# Estimates from a network trained on simulations for real and hypothetical materials

[ML-RPBE] titanium nitride Ti2N3 [Cmcm], (131)-oriented surface: energy of adsorption of CO (GGA-RPBE) = -0.83 eV
[ML-RPBE] CoIrLa2Ni5Y [P4mm], (001)-oriented surface: O adsorption energy (RPBE) = -1.60 eV
[ML-RPBE] Sr2RhAg [P63/mmc], (0001) surface: N adsorption energy (RPBE) = 0.47 eV
[ML-r2SCAN] MnPt5 [Cmmm], (131) surface: r2SCAN-calculated oxygen adsorption energy ΔE_O = 0.86 eV
[an ML model of the study of adsorption in HSE06 (starting from r2SCAN's structures)] ZrRhAg intermetallic [Pbcn], (111)-oriented surface: S adsorption energy (HSE06) = -2.42 eV
[ML-r2SCAN] hafnium titanium sulfide HfTi2S3 [Amm2], (001)-oriented surface: r2SCAN-calculated oxygen adsorption energy ΔE_O = -2.86 eV
[an ML model of the study of adsorption in HSE06 (starting from r2SCAN's structures)] Sc5IrAu2 intermetallic [Pbam], (100)-oriented surface: N adsorption energy (HSE06) = -2.43 eV
[an ML model of the study of adsorption in HSE06+D4 (starting from r2SCAN+rVV10's structures)] CCr2Sb [P63/mmc], (10-10)-oriented surface: H* adsorption energy ΔE_ads (hybrid DFT, HSE06+D4) = -0.22 eV
[an ML model of the study of adsorption in HSE06 (starting from r2SCAN's structures)] La3Zn3Ga18Tc2 [P4/mmm], (001) surface: CO adsorption energy (HSE06) = -0.77 eV
[ML-RPBE] terbium nickel tin phosphide TbNi2SnP [I4mm], (103)-oriented surface: H adsorption energy (RPBE) = 0.08 eV
[ML-RPBE] gallium molybdenum phosphide GaMo4P8 [F-43m], (100)-oriented surface: N adsorption energy (RPBE) = 0.50 eV
[ML-r2SCAN] manganese sulfide Mn3S8 [R-3m], (11-23)-oriented surface: r2SCAN-calculated hydrogen adsorption energy ΔE_H = -0.31 eV